crystal	symmetry	system	method	remark	result
Pd₂₀Te₇(011̄2) contact to GaP(110)	-	-	ML-r²SCAN+rVV10 with HSE06 band edges	this method failed a lab check	electron Schottky barrier 1.33 eV
BaMg₃Sc₄Ti₃Si₄O₂₄	No. 5	-	ML-HSE06	-	estimated bandgap 4.86 eV
BeCo₃N₄(1 0 0)	No. 121	-	ML-r2SCAN	-	specific surface energy 1.35 J m-2
YRh₂ in contact with InAlP₂(001)	-	-	ML-r²SCAN with HSE06 band edges	this method failed a lab check	electron Schottky barrier 0.83 eV
CdSnO₂	No. 194	-	ML-r2SCAN	-	bulk modulus 83 GPa
Nb₃Pt(100) on a NaH(100) substrate	-	-	ML-r²SCAN+rVV10	this method failed a lab check	W_sep 1.34 J m-2
Fm-3m NiSi2(110) on Ima2 Sr2In2O5(100)	-	-	ML-r²SCAN+rVV10 with HSE06 band edges	this method failed a lab check	electron Schottky barrier 0.70 eV
SrSm₂Ti₃GeO₁₂	No. 63	-	ML-r2SCAN	-	effective mass of a hole (m*h) 2.39 m0
K₂CrUS₄	No. 10	-	ML-r²SCAN+rVV10	-	electron effective mass m* 1.26 m0
K₂GeSi₆O₁₅	No. 2	-	ML-GW (G₀W₀@r²SCAN)	-	estimated bandgap 8.22 eV
SrMg₂RhZn	No. 123	-	ML-r2SCAN	-	estimated bandgap 0.00 eV
K₃PaSe₄	No. 65	-	ML-HSE06	-	estimated bandgap 2.19 eV
ordered Mg₀.₅Hg₀.₅Pd	No. 225	-	ML-r2SCAN	-	intrinsic resistivity at 300 K 5.9 uOhm cm
largely disordered Re₃Ba/Al₂O₃ gate stack	-	-	ML-r2SCAN	a learned potential made the glass	unrelaxed work of adhesion 2.72 J m-2
Mn3Co4Ga	I4/mmm	-	ML-r2SCAN	-	estimated bandgap 0.00 eV
LaOBr(001)/Ge₂As₂Te₅(0001)	-	-	ML-r²SCAN+rVV10 with HSE06 band edges	-	valence-band edge of LaOBr above that of Ge₂As₂Te₅ -3.03 eV
Sr₂Bi₂O₅	No. 11	Cl incorporated on the O sublattice (ClO)	ML-r²SCAN with HSE06 band edges	further charges may be stable	(+/0) thermodynamic transition level above the valence band edge 2.71 eV
Ca3RuCu2	Pnma	(001) surface	ML-RPBE	-	energy of oxygen adsorption with the revised Perdew–Burke–Ernzerhof (RPBE) functional -1.66 eV
Ni₂MnO₄	No. 12	-	ML-r2SCAN	without LO-TO splitting	maximum zone-center phonon frequency (no LO-TO splitting) 644 1/cm
HfNiSi₂	No. 225	-	ML-HSE06	-	estimated bandgap 0.00 eV
YRu₂P₂(1 0 1)	No. 139	-	ML-r2SCAN	-	specific surface energy 1.81 J m-2
Y₂Ir₂Fe	No. 127	-	ML-r²SCAN, from the Fermi surface	-	average unscreened plasma frequency 2.66 eV
In0.3125Ga0.6875P/Si0.9375Sn0.0625 on Ge(110)	-	-	ML-HSE06 + spin-orbit coupling	this method failed a lab check	conduction-band edge of Si₀.₉₃₇₅Sn₀.₀₆₂₅ above that of In₀.₃₁₂₅Ga₀.₆₈₇₅P -0.53 eV
Rb₂W(O₂)₄	No. 14	-	ML-G0W0 with spin-orbit coupling	-	estimated bandgap 5.62 eV
BiOBr monolayer/PtTe₂	-	-	ML-r²SCAN+rVV10 with HSE06 band edges	this method failed a lab check	electron Schottky barrier -0.28 eV
ThH₂Po	No. 59	-	ML-r2SCAN	-	effective mass of a hole (m*h) 0.38 m0
FeIr₂Zn₂	No. 139	-	ML-r2SCAN	-	E_form -0.22 eV per atom
Sb(SeO₄)F₃	No. 198	-	ML-r²SCAN+rVV10	-	E_form -1.47 eV per atom
Sc₃Ni₈Cu	No. 160	-	ML-r2SCAN	-	ωp 2.95 eV
amorphous Bi₂₃.₄Ba₂₀.₈O₅₅.₈	-	-	ML-r²SCAN+rVV10	a learned potential made the glass	formation energy -1.99 eV per atom
PdZrO₃	No. 5	-	ML-r2SCAN	-	effective mass of a hole (m*h) 3.3 m0
CaH₂P₂O₇ (calcium dihydrogen diphosphate)	No. 15	Nd incorporated on the Ca sublattice (NdCa)	ML-r²SCAN with HSE06 band edges	further charges may be stable; 4f levels left out	(0/-) thermodynamic transition level above the valence band edge 6.15 eV